Machine-learning estimates, not calculations

Within surrogate r²SCAN+rVV10, Pnnm InS(010)/Cmc21 Si2N2O(110) is found to have a work of separation W_sep of 1.36 J/m².
P63/mmc TaS2(0001)/Fd-3m Ge(110) was studied in surrogate r²SCAN+rVV10 (remark: this method failed a lab check: work of separation), where its work of separation W_sep equals 0.76 J/m².
P63/mmc Tm(0001)/I4/mmm TiGa3(112) was studied in surrogate r²SCAN+rVV10, where its work of separation W_sep equals 2.92 J/m².
Fm-3m Rh2P(111) on Fm-3m Pt(110) was studied in surrogate r²SCAN+rVV10, where its work of separation W_sep equals 3.33 J/m².
Within surrogate r²SCAN+rVV10, Tl(0001) on PbWO4(001) (remark: this method failed a lab check: a work of adhesion's change between two substrates) is found to have a work of separation W_sep of 0.51 J/m².
Within surrogate r²SCAN+rVV10, C2/m CuAl(10-1)/I41/a BaMoO4(001) (remark: this method failed a lab check: work of separation) is found to have a work of separation W_sep of 1.04 J/m².
Within surrogate r²SCAN+rVV10, P6/mmm NbAu2(10-10)/P212121 BaSiO3(001) (remark: this method failed a lab check: work of separation) is found to have a work of separation W_sep of 2.05 J/m².
Within surrogate r²SCAN+rVV10, Im-3m W(100)/Fd-3m Ge(100) (remark: this method failed a lab check: work of separation) is found to have a work of separation W_sep of 3.59 J/m².
Fm-3m Pd(110)/Fd-3m Bi2Sn2O7(110) was studied in surrogate r²SCAN+rVV10 (remark: this method failed a lab check: work of separation), where its work of separation W_sep equals 0.98 J/m².
Within surrogate r²SCAN+rVV10, Pd(001) on MgF2(101) (rutile structure) (remark: this method failed a lab check: a work of adhesion's change between two substrates) is found to have a work of separation W_sep of 0.61 J/m².
Within surrogate r²SCAN+rVV10, P4/mmm PdHg(110)/C2/c Pd5B2(100) is found to have a work of separation W_sep of 2.46 J/m².
P63/mmc VP(10-10) on I-42d SiO2(001) was studied in surrogate r²SCAN+rVV10 (remark: this method failed a lab check: work of separation), where its work of separation W_sep equals 1.46 J/m².